Estimates, from a fitted model

ML-estimated polycrystalline Young's modulus [gigapascals]
Ti0.13Zr0.52Ta0.11Si0.24N 365
CuGeMg 106
Ti3Hf2Ta3N2 244
Ta2AlO 252
Fe0.46Ni0.54 198
SrMgSi [Pnma] 79
Sn2Br2O 25.8
Ba2AlTeH5 51
LaFe3.76Ni0.24Sb12 139
YbRh5Ni0.96Al0.04 [Cmcm] 223
Ni0.9W0.1 [Fm-3m] 256
Zr3SiC2 298
Mg2Sn0.9Si0.1 [Fm-3m] 75
Ga2Yb2Lu2Si6O21 194
Zr0.8Nb0.2C 436
Hf3Al1.57Si0.43 190